# Values estimated by a neural network for materials that may not exist (not calculations)

crystal  method  remark  conduction-edge offset (barrier for electrons) [eV]
Y2Zn2O5 on top of WSe2 monolayer  ML-r2SCAN with hybrid band edges  a learned potential made the glass; this method failed a lab check  1.42
Al0.8Sn0.2O1.6 on top of 4H-SiC  ML-r2SCAN with hybrid band edges  a learned potential made the glass; this method failed a lab check  -0.36
Ta0.6Y0.4O2.1 on top of 4H-SiC  ML-r2SCAN with hybrid band edges  a learned potential made the glass; this method failed a lab check  0.28
Pr0.6Al0.4O1.5 on top of GaN  ML-r2SCAN with hybrid band edges  a learned potential made the glass; this method failed a lab check; 4f levels left out  1.86
amorphous HfO2 on AlGaAs2  ML-r2SCAN with hybrid band edges  a learned potential made the glass; this method failed a lab check  1.33
Mg2Ta2O7 on top of SiGe  ML-r2SCAN with hybrid band edges  a learned potential made the glass; this method failed a lab check  1.69
Al0.6P0.4O1.16N0.5 on top of SiGe  ML-r2SCAN with hybrid band edges  a learned potential made the glass; this method failed a lab check  2.71
In0.8Nb0.2O1.7 on top of MoS2 monolayer  ML-r2SCAN with hybrid band edges  a learned potential made the glass; this method failed a lab check  -0.26
YO1.29N0.14 on top of GaN  ML-r2SCAN with hybrid band edges  a learned potential made the glass; this method failed a lab check  1.22
Si0.9Mg0.1O1.16N0.5 on top of GaAs  ML-r2SCAN with hybrid band edges  a learned potential made the glass; this method failed a lab check  3.16
Si0.6Zr0.4O1.71N0.19 on top of Ge  ML-r2SCAN with hybrid band edges  a learned potential made the glass; this method failed a lab check  2.99
Ta0.9Er0.1O2.4 on top of Si  ML-r2SCAN with hybrid band edges  a learned potential made the glass; this method failed a lab check; 4f levels left out  0.68